Estimated by a model fitted to DFT

[ML-predicted r2SCAN] Cu2O in Pn-3m, 0 state of Ti(i), cuprite: migration barrier = 0.87 eV
[ML-predicted HSE06] bulk 2H-MoS2, nearest-neighbour configuration of the Na interstitial and one Sr atom in place of a host Mo atom (remark: shallow levels aren't counted): (0/-1) level measured from the valence band maximum = 0.29 eV
[ML-predicted HSE06] ZrSiO4 in I41/amd, extra, interstitial beryllium atom next to a F_i interstitial: binding energy of the complex formed via Be_i(0) + F_i(-1) → Be_i–F_i(-1) = 0.42 eV
[ML-estimated HSE06] α-Al2O3 in R-3c, Ti at a site normally held by Al immediately neighbouring one Li atom in place of a host Al atom: association energy for Li_Al(+1) + Ti_Al(+1) → Li_Al–Ti_Al(+2) = -0.01 eV
[ML-predicted HSE06] monoclinic ZrO2, Ge_Zr-In_Zr pair: binding energy (positive if they attract) (Ge_Zr(+1) + In_Zr(0) → Ge_Zr–In_Zr(+1)) = 0.42 eV
[ML-HSE06] zinc-blende GaP in F-43m, Ta on Ga's site next to W on Ga's site: binding energy for all-neutral constituents = 0.45 eV
[estimated HSE06] monoclinic HfO2, Mg replacing a Hf atom beside As at an O site (remark: shallow levels aren't counted): transition level for +1/-1 relative to the VBM = 2.94 eV
[ML-estimated HSE06] wurtzite AlN in P63mc, substitutional O on the N site and the In-on-Al substitution side by side: binding energy (positive if they attract) (In_Al(0) + O_N(-1) → In_Al–O_N(-1)) = 1.22 eV
[ML-predicted HSE06] 3C-SiC, C_Si substitution beside an Ag_C substitution: binding energy of the neutral pair = 2.48 eV
[ML-estimated HSE06] tungstenite (WS2) in P63/mmc, Be interstitial paired with Ge on the W sublattice at nearest-neighbour distance: fixed-charge binding energy (q = 0) = 2.47 eV
[ML-predicted HSE06] quartz (SiO2) in P3221, Ag atom occupying a Si site next to a C interstitial: binding energy of the neutral pair = 6.04 eV
[ML-predicted HSE06] wurtzite ZnO, Y on the Zn sublattice in the first coordination shell of a vacant O site: fixed-charge binding energy (q = +1) = -0.09 eV
[surrogate HSE06] MgO in Fm-3m, one Ga atom in place of a host Mg atom with the Sc_Mg substitutional defect as its nearest neighbour: neutral-state association energy = 1.5 eV
[ML-predicted HSE06] wurtzite GaN, Li_i interstitial beside silicon at a gallium site: complex binding energy for total charge +2 = -0.5 eV
[ML-estimated HSE06] hexagonal La2O3, complex of Ca at a La site and Fe on the La site (remark: shallow levels aren't counted): +2/+1 thermodynamic level (from VBM) = 0.51 eV
[ML-HSE06] h-BN in P63/mmc, Be on B's site next to Si on N's site (remark: shallow levels aren't counted): E(+4/+3) − E_VBM = 0.44 eV